Surrogate-model predictions

cubic HfIr₃(110) deposited on monoclinic NdS₂(100) | ML-predicted r²SCAN+rVV10 (remark: this method failed a lab check: work of separation) | interfacial work of separation 2.51 J m-2
cubic ZnGa₂O₄(110) deposited on tetragonal CaHBr(001) | ML-predicted r²SCAN+rVV10 | interfacial work of separation 0.32 J m-2
I4/mmm In(110) on I4/mcm Co2B(101) | ML-predicted r²SCAN+rVV10 | interfacial work of separation 2.56 J m-2
cubic PrMg(100) deposited on cubic K₃OI(100) | ML-predicted r²SCAN+rVV10 (remark: this method failed a lab check: work of separation) | interfacial work of separation 1.15 J m-2
TaN(101̄1) [P6̄2m] deposited on hexagonal NbAu₂(101̄1) | ML-predicted r²SCAN+rVV10 | interfacial work of separation 3.12 J m-2
cubic BP(110) deposited on orthorhombic Ca₃SiO(100) | ML-predicted r²SCAN+rVV10 | interfacial work of separation 1.21 J m-2
monoclinic TiS₃(001) deposited on trigonal CaZn₂As₂(101̄1) | ML-predicted r²SCAN+rVV10 | interfacial work of separation 0.45 J m-2
cubic Ag(100) deposited on cubic TaRuSb(110) | ML-predicted r²SCAN+rVV10 (remark: this method failed a lab check: work of separation) | interfacial work of separation 2.3 J m-2